Rough figures, taken from calculations and perturbed at random.

The approximate r2SCAN meta-GGA functional places the transition level above valence band (0/-2) for the Hᵢ-V_N associate in sinoite (Si₂N₂O) (remark: v_N–H_i(0) can rearrange into a lower defect; v_N–H_i can rearrange into a lower defect) at 4.63 eV.
Estimated segregation energy (from the interior of Si) for Na as an interstitial at the interface of Si0.5Ge0.5 on Si(111) (1.95×10¹⁴ per cm²) (remark: the alloy is an ordered stand-in) (approximate r2SCAN meta-GGA): about -0.2 eV.
The migration barrier (in all three dimensions) that approximate HSE06 hybrid DFT assigns to migration of the Br interstitial in zinc-blende AlAs (F-43m, q=-1) is about 0.95 eV.
System: Te substituting for Ge at the interface between GaAs and the Ge(110) substrate (areal density 1.46 × 10¹⁴ cm⁻²); functional: approximate r2SCAN meta-GGA; segregation energy (from the interior of Ge): -0.2 eV.
We consider the fluorine interstitial at the interface between Al₀.₂₅Ga₀.₇₅N and the GaN(0001) substrate (areal density 2.85 × 10¹⁴ cm⁻²), for which the approximate r2SCAN meta-GGA segregation energy (from the interior of Al0.25Ga0.75N) is -0.03 eV.
For reference, the approximate r2SCAN (Ansatz, relaxing) segregation energy per defect for the S-doped Co Σ5(210) GB (interstitial site 1) is -2.21 eV.
In the approximate HSE06+SOC description of B for Si in the film (site 4, with 3 Ti, 1 Ge and 2 Si as neighbours) at a contact of amorphous Ti0.50(Si,Ge)0.50 on Si0.5Ge0.5, wide sample 9, the segregation energy from the bulk is -0.51 eV.
What does approximate r2SCAN+rVV10 with HSE06 band edges give for the hole barrier from the lower sheet into the upper of a WSi₂N₄/WSeS van der Waals heterostructure (remark: this method failed a lab check: barrier for holes)? -0.94 eV.
For the energy relative to the main interface site (as an interstitial, in the interior of In0.25Ga0.75As) for the chlorine interstitial at the interface between In₀.₂₅Ga₀.₇₅As and the GaAs(001) substrate (areal density 1.56 × 10¹⁴ cm⁻²), the approximate r2SCAN meta-GGA value is about -0.10 eV.
Next is the B-on-Ga or B-on-In substitutional defect at the interface of In₀.₂₅Ga₀.₇₅As on (001) GaAs (areal density 1.56 × 10¹⁴ cm⁻²), where approximate HSE06 hybrid DFT puts the segregation energy (from the interior of GaAs) at about -0.1 eV.
[approximate r2SCAN+rVV10 with HSE06 band edges] The hole barrier from the lower sheet into the upper for a Sb₂Te₃/InSe van der Waals heterostructure (remark: this method failed a lab check: barrier for holes) is about -1.61 eV.
Within the approximate HSE06+SOC approximation, the shift of the electron barrier for P_Si at the a-Ti₀.₅₀(Si,Ge)0.50/Si₀.₅Ge₀.₅ interface (wide sample 3, layer 4, site 2, nearest neighbors: 1 Ge, 3 Si) takes the value -0.42 eV.
The approximate HSE06+SOC value of the hole barrier from the first layer into the second for the In₀.₀₆₂₅Al₀.₀₆₂₅Ga₀.₈₇₅As₀.₉₃₇₅Sb₀.₀₆₂₅/AlGaAs (68.75% Al) heterojunction, strained to GaAs (001) is about 0.85 eV.
System: the Ge_Al-Ga_Al associate in alpha-Al₂O₃ (remark: some electrons of Ga_Al–Ge_Al(-3) may be the host's own); functional: approximate HSE06 hybrid DFT; metastable transition level below conduction band (-2/-3): 0.26 eV.
For the crystalline Ti₃HfC₄/amorphous HfO₂ interface, with 2 O/nm² at the interface (remark: a learned potential made the glass), we find the approximate r2SCAN meta-GGA unrelaxed work of separation to be 3.33 J/m².
With exchange and correlation described by approximate HSE06 hybrid DFT, the binding energy (positive if they attract) (Fermi level at the host's own trapped hole's level) for the Sn_Hf-Ca_Hf associate in baddeleyite-type HfO₂ (remark: the host may rearrange around Ca_Hf–Sn_Hf(0); the host may rearrange around Ca_Hf(0)) is about -0.4 eV.
